| Compound | Space group | Theory | Re(ε) at 633 nm |
|---|---|---|---|
| YHf$_{2}$MgCu | No. 59 | ML-r2SCAN meta-GGA | -3.6 |
| YOGe$_{3}$ | No. 194 | ML-r2SCAN meta-GGA | 9.6 |
| La$_{3}$Zn$_{3}$Ge$_{8}$ | No. 123 | ML-r2SCAN meta-GGA | -6.5 |
| NbTaGeC | No. 164 | ML-r2SCAN meta-GGA | 0.7 |
| Pd3Si7 | C2/m | ML-r2SCAN meta-GGA | 3.5 |
| V$_{12}$PtSi$_{3}$ | No. 47 | ML-r2SCAN meta-GGA | -5.8 |
| ordered Hf$_{0.5}$Zr$_{4.5}$Pt | No. 123 | ML-r2SCAN meta-GGA | -9.1 |
| Hf$_{3}$NbZn$_{2}$ | No. 99 | ML-r2SCAN meta-GGA | 6.1 |